Properties predicted by machine learning for known or invented materials

KCrZrS4 in P2/m, K and Zr on each other's sites, charge: 0 by ML-r²SCAN+rVV10 → energy to exchange two nearby atoms 3.07 eV
Al<sub>3</sub>C<sub>3</sub>V<sub>4</sub>W<sub>2</sub> in C2/c, W and Al on each other's sites, charge: 0 by ML-DFT (r2SCAN) → energy to exchange two nearby atoms 1.90 eV
MgN<sub>2</sub> in Pnma, Mg and N on each other's sites, charge: 0 by ML-DFT (r2SCAN) → energy to exchange two nearby atoms 5.75 eV
PdSi<sub>2</sub> in Cmce, Si and Pd on each other's sites, charge: 0 by ML-DFT (r2SCAN) → energy to exchange two nearby atoms 1.42 eV
AlHf<sub>3</sub> in Pmmn, Al and Hf on each other's sites, charge: 0 by ML-DFT (r2SCAN) → energy to exchange two nearby atoms 1.29 eV
Ge<sub>2</sub>NbTaY<sub>2</sub> in P-4m2, Nb and Ta on each other's sites, charge: 0 by ML-DFT (r2SCAN) → energy to exchange two nearby atoms 0.13 eV
GeO<sub>4</sub>Ru in P2/c, Ru and Ge on each other's sites, charge: 0 by ML-DFT (r2SCAN) → energy to exchange two nearby atoms 0.17 eV
B<sub>3</sub>Ca<sub>4</sub>LuO<sub>10</sub> in Cm, Ca and Lu on each other's sites, charge: 0 by ML-DFT (r2SCAN) → energy to exchange two nearby atoms 0.48 eV
CuHf<sub>2</sub>O<sub>5</sub> in Pnma, Cu and Hf on each other's sites, charge: 0 by ML-DFT (r2SCAN) → energy to exchange two nearby atoms 1.92 eV
BeMg<sub>3</sub>S<sub>4</sub> in I-42m, Be and Mg on each other's sites, charge: 0 by ML-DFT (r2SCAN) → energy to exchange two nearby atoms 0.24 eV
AsIr<sub>4</sub>O<sub>28</sub>V<sub>7</sub> in Pmma, V and Ir on each other's sites, charge: 0 by ML-r²SCAN+rVV10 → energy to exchange two nearby atoms 0.38 eV
BaIrIn4 in Pmma, In and Ir on each other's sites, charge: 0 by ML-DFT (r2SCAN) → energy to exchange two nearby atoms 2.11 eV